All results below come from a machine-learned surrogate that estimates what the named method would give; none is a calculation or measurement. Some random noise has been added.

Using ML-estimated r2SCAN, we find that the interface segregation energy (lowest-energy interface site minus semiconductor bulk site) for the TiRu/Si(001) heterointerface hosting substitutional Zn (remark: an idealized interface) is -2.1 eV.
Entry for N at a site normally held by Ge at the boundary between Ge(110) and a film of ZrGe (FeB type) (remark: an idealized interface): ML-estimated r2SCAN segregation energy (energy change on moving the dopant from inside the semiconductor to its most stable interface site) = -3.1 eV.
Using ML-estimated r2SCAN, we find that the segregation energy (final minus initial energy as the dopant leaves the semiconductor interior for the best interface site) for the Sc2Pt/Si(110) heterointerface hosting the Nb_i defect (remark: an idealized interface) is -1.9 eV.
For substitutional Sn on the Si site at the ScPt3/Si(001) interface (remark: an idealized interface), ML-estimated r2SCAN gives the segregation energy (best interface site versus semiconductor bulk, negative values favour pile-up) as about -0.7 eV.
Based on ML-estimated r2SCAN, the segregation energy per atom (most stable interface position minus a position inside the semiconductor) for an extra Zn atom between lattice sites where Nb3Ge meets Ge(111) (remark: an idealized interface) is estimated at about -1.8 eV.
As for Mg occupying one Si site at the junction of amorphous CaO and Si(001) (remark: an idealized interface; a learned potential made the glass), the bulk-to-interface segregation energy with ML-estimated r2SCAN comes out at -0.85 eV.
For reference, the ML-estimated r2SCAN best-site segregation energy (interface minus semiconductor interior) for interstitial Zn placed at the Pt2Si (ThH2 type)-on-Si(111) interface (remark: an idealized interface) is -2.1 eV.
For the amorphous Dy0.9Si0.1O1.55/SiGe(001) interface with an extra B atom between lattice sites (remark: an idealized interface; a learned potential made the glass), the interface segregation energy (lowest-energy interface site minus semiconductor bulk site) expected from ML-estimated r2SCAN is -7.6 eV.
In this work, the segregation energy per atom (most stable interface position minus a position inside the semiconductor) for interstitial Zr at the interface of Si(001) with an overlayer of Nb3Pt (remark: an idealized interface) at the ML-estimated r2SCAN level is about -2.7 eV.
For a single Zn interstitial sitting between the Lu film and the Si(110) surface (remark: an idealized interface), ML-estimated r2SCAN gives the minimum segregation energy (interface minus semiconductor interior, at the most favourable site) as about -2.3 eV.
